Machine-learning estimates, not calculations

Compound, Method, Remark, Work of separation [J/m²]
tetragonal V8N(100)/cubic zinc telluride (110) interface, ML-estimated r2SCAN+rVV10, this method failed a lab check: work of separation, 2.37
dititanium nitride (101) covered by yttrium(0001), ML-estimated r2SCAN+rVV10, "this method has passed no lab check, and failed one on pairs that react", 2.63